Estimated by a model fitted to DFT

Task: estimate the estimated r2SCAN+rVV10 result for P42/mnm ZnF2(100)/R-3m KLuS2(10-11).
Answer: work of separation 0.77 J/m²

Q: What does estimated r2SCAN+rVV10 give for Pm-3m MgAg(110)/Ibam Ti6Ge5(011)?
A: The work of separation is 1.91 J/m².